Q: What does ML-r²SCAN give for SnV3N (Cmcm)?
A: The elastic stiffness C44 is 61.5 GPa.

Q: What does ML-r2SCAN+U give for SrCo3(P2O7)2 (P21/c)?
A: The elastic stiffness C44 is 56.5 GPa.

Task: estimate the ML-r²SCAN result for La2Mg3InGe4 (P-4m2).
Answer: elastic stiffness C44 28.0 GPa

Q: What does ML-r²SCAN give for GdLiCu4 (F-43m)?
A: The elastic stiffness C44 is 35.4 GPa.

Task: estimate the ML-r²SCAN result for Ra3SrNb2O9 (P-3m1).
Answer: elastic stiffness C44 56.8 GPa

Task: estimate the ML-r²SCAN result for HfNb3Zn8 (P3m1).
Answer: elastic stiffness C44 84.8 GPa

Q: What does ML-r²SCAN give for Sr2Sn3Mg (Cmmm)?
A: The elastic stiffness C44 is 21.3 GPa.

Task: estimate the ML-r²SCAN result for Fe3CoSb4 (Pm).
Answer: elastic stiffness C44 60.5 GPa

Task: estimate the ML-r²SCAN result for Sb3ScZn4 (P4/mmm).
Answer: elastic stiffness C44 19.7 GPa

Task: estimate the ML-r2SCAN+rVV10 result for Sc2S3 (P21/m).
Answer: elastic stiffness C44 36.2 GPa

Q: What does ML-r²SCAN give for Na2Ga6SnSb3 (Cmm2)?
A: The elastic stiffness C44 is 17.1 GPa.

Task: estimate the ML-r²SCAN result for VNbInN (P-6m2).
Answer: elastic stiffness C44 92.8 GPa

Task: estimate the ML-r2SCAN+rVV10 and r2SCAN result for BaLaAsS (R3m).
Answer: elastic stiffness C44 41.9 GPa

Task: estimate the ML-r²SCAN result for CeNiSn3 (Pnma).
Answer: elastic stiffness C44 43.6 GPa

Q: What does ML-r²SCAN give for Y3AgO (Cmcm)?
A: The elastic stiffness C44 is 35.9 GPa.

Q: What does ML-r²SCAN give for Zr8Fe2IrAu (C222)?
A: The elastic stiffness C44 is 19.0 GPa.

Task: estimate the ML-r²SCAN result for Fe7SnSb7Ir7Pd4 (Cmmm).
Answer: elastic stiffness C44 48.3 GPa

Task: estimate the ML-r²SCAN result for Th9TaPt12 (R-3).
Answer: elastic stiffness C44 33.6 GPa

Q: What does ML-r²SCAN give for Mg2NiBN3 (C2/m)?
A: The elastic stiffness C44 is 31.6 GPa.

Q: What does ML-r²SCAN give for CaAl2Ge2Pt (P1)?
A: The elastic stiffness C44 is 44.5 GPa.

Q: What does ML-r2SCAN+rVV10 give for GaCrS3 (Pba2)?
A: The elastic stiffness C44 is 16.9 GPa.

Task: estimate the ML-r²SCAN result for Sr2LaZrO6 (P21/c).
Answer: elastic stiffness C44 49.1 GPa

Task: estimate the ML-r²SCAN result for BaMg4Zn3 (P4/mmm).
Answer: elastic stiffness C44 25.2 GPa

Task: estimate the ML-r²SCAN result for YCr2Ge2I (P4/mmm).
Answer: elastic stiffness C44 29.6 GPa